Wherever a method is named below, the value is a machine-learned estimate of what it would give, not a calculation or measurement. Some random noise has been added.

The impurity-modified work of separation obtained with estimated r2SCAN+rVV10 for CrB-type NbB(111) coated with Cr(110), with Ti at a coverage of 1/2 ML at the boundary (remark: this method has passed no lab check, and failed one on pairs that react) is about 3.16 J/m2.
In this work, the defect-pair binding energy (all species neutral, positive for attraction) for substitutional Sr on the Al site and one Au atom in an interstitial position side by side in Al2O3 (R-3c) at the estimated HSE06 level is 1.7 eV.
With estimated HSE06, the defect-pair binding energy for a defect pair in Si with Re occupying one Si site next to one Ba atom in place of a host Si atom (remark: all defects neutral) is 2.4 eV.
Based on estimated r2SCAN, the segregation energy (final minus initial energy as the dopant leaves the semiconductor interior for the best interface site) for a single Se atom replacing Si at an interface site in the RhGa/Si(111) stack (remark: an idealized interface) is estimated at -1.7 eV.
For the dopant segregation energy (positive if the dopant prefers the semiconductor interior to every interface site) of an interstitial Au atom at the buried interface of amorphous In0.8Nb0.2O1.7-covered Si(001) (remark: an idealized interface; a learned potential made the glass), estimated r2SCAN yields -2.4 eV.
For Zr at an interstitial site with the Mo_Sr substitutional defect as its nearest neighbour in SrTiO3, we find the estimated HSE06 defect binding energy (pair and separate parts all uncharged, positive means bound) to be 4.3 eV.
The complex binding energy (sum of the two neutral formation energies minus that of the neutral pair) for Bi occupying one O site with interstitial N as its nearest neighbour in α-Al2O3, according to estimated HSE06, is about 4.17 eV.
Estimated r2SCAN puts the interface segregation energy (referenced to the dopant inside the semiconductor, negative if the best interface site attracts it) for one W atom in an interstitial position located at the Si3Ge(001)/amorphous Sc2O3 boundary (remark: an idealized interface; a learned potential made the glass) at -0.6 eV.
Method: estimated HSE06; property: defect-defect binding energy; structure: Te substituting for Ge with Pd on a host lattice site as its nearest neighbour in germanium (remark: all defects neutral); value: 2.4 eV.
Turning to the nearest-neighbour pair of one Li atom in place of a host Si atom and C at a site normally held by Si in SiGe, the estimated HSE06 complex binding energy (sum of the two neutral formation energies minus that of the neutral pair) amounts to 0.3 eV.
When substitutional Mn on the Cd site adjacent to a single H atom replacing Te in CdTe (F-43m) is treated with estimated HSE06, the pairing energy (isolated neutral defects minus neutral pair, positive if bound) is about 0.8 eV.
In estimated HSE06, the binding energy associated with the first-neighbour pair formed by an extra Co atom between lattice sites and the W interstitial in wurtzite BeO (remark: all defects neutral) is about 1.6 eV.
For the pair dissociation energy (energy needed to split the neutral pair into isolated neutral defects) for a single Hf atom replacing Mo as a nearest neighbour of the Sc interstitial in bulk 2H-MoS2, the estimated HSE06 value is 1.6 eV.
What does estimated HSE06 give for the pair dissociation energy (energy needed to split the neutral pair into isolated neutral defects) of an extra Hf atom between lattice sites immediately neighbouring interstitial O in silicon? about 0.38 eV.
Estimated HSE06 predicts the interstitial detachment energy (cost of moving the added interstitial far from the cluster, all species neutral) for the Zn interstitial added to the Ga4V complex in silicon to be 2.41 eV.
The predicted pair binding energy (neutral charge states, negative if unbound) for substitutional N on the P site in the first coordination shell of the As_P substitutional defect in InP, using estimated HSE06, is 0.6 eV.
The trapping energy (energy released when the neutral cluster binds one more neutral interstitial) obtained with estimated HSE06 for the B interstitial bound to the vacancy-dopant cluster Ge3V in Si (Fd-3m) is 7.09 eV.
If you need the pairing energy (isolated neutral defects minus neutral pair, positive if bound) for the 1NN complex of La on the Be sublattice with Se occupying one O site in wurtzite BeO, estimated HSE06 gives -1.9 eV.
